Task: estimate the ML-r2SCAN result for AuCHfTi2 (space group P4/mmm).
Answer: absorption of a small sphere in water (400 to 700 nm) 12.8 μm²/μm³